formula & symmetry & case & theory & remark & result \\
\hline
CuSnO3 & R-3 & neutral O vacancy, O-rich & ML-DFT-r2SCAN & - & ΔE$_f$ 3.25 eV \\
amorphous Sb53Zn34Sr13 oxide & - & - & ML-r2SCAN+rVV10 & a learned potential made the glass & elastic modulus (E) 84 GPa \\
(10$\bar{1}$3) Y$_2$Sc$_2$InC$_2$S surface & P$\bar{6}$m2 & - & ML-DFT-r2SCAN & - & electron work function 3.11 eV \\
CaLa2ZrSe6 & P21/c & - & ML-r2SCAN+rVV10 & - & bulk modulus 59 GPa \\
a-Zr$_{17.3}$Sn$_{13.2}$In$_{3.4}$O$_{66.1}$ & - & - & ML-r2SCAN+rVV10 & a learned potential made the glass & density 6.00 g/cm^3 \\
(10$\bar{1}$4) CrTi$_5$C$_4$N$_2$ surface & P$\bar{3}$m1 & - & ML-RPBE & - & RPBE adsorption energy of H -0.15 eV \\
bilayer TiGeTe$_4$ & - & - & ML-r2SCAN+rVV10 & this method failed a lab check & separation work 0.352 J m-2 \\
Fd-3m Gd2Ti2O7(110) on Fm-3m MnS(100) & - & - & ML-r2SCAN+rVV10 with HSE06 band edges & 4f levels left out & valence band offset (Gd$_2$Ti$_2$O$_7$ relative to MnS) -2.88 eV \\
Ti$_6$CrRu$_5$ & Immm & - & ML-DFT-r2SCAN & - & predicted energy band gap 0.00 eV \\
amorphous SiO$_2$/HfO$_2$ with a mixed-oxide dipole layer (75% In, 25% Ta) & - & - & ML-DFT-r2SCAN & a learned potential made the glass; this method failed a lab check; the HfO2 is largely crystalline & threshold-voltage change (ΔV$_{TH}$) -0.116 V \\
Ag$_3$Au$_2$Si$_3$N$_6$ & I$\bar{4}$3m & neutral vacancy on the Ag sublattice, Ag-rich limit & ML-DFT-r2SCAN & - & ΔE$_f$ 0.33 eV \\
Sn$_{0.6}$Be$_{0.4}$O$_{2.3}$ gate dielectric on 4H-SiC & - & - & ML-r2SCAN with hybrid band edges & a learned potential made the glass; this method failed a lab check & conduction band discontinuity (Sn$_{0.6}$Be$_{0.4}$O$_{2.3}$ relative to 4H-SiC) -1.29 eV \\
PbF2 & P63/mmc & - & ML-DFT-r2SCAN & - & effective hole mass 2.21 mₑ \\
Na2AgZn2TaO6 & C2/m & - & ML-DFT-r2SCAN & - & formation enthalpy -1.95 eV atom⁻¹ \\
amorphous gallium-germanium-silicon-sulfur (22 at.% Ga, 25 at.% Ge, 4 at.% Si and 49 at.% S) & - & - & ML-DFT-HSE06 & a learned potential made the glass & predicted bandgap without tail states 2.24 eV \\
(001) CrIr$_2$Mg surface & P4/mmm & - & an ML model of the study of adsorption in HSE06+D4 (starting from r2SCAN's structures) & - & energy of adsorption of CO from the D4-corrected HSE06 hybrid functional -2.27 eV \\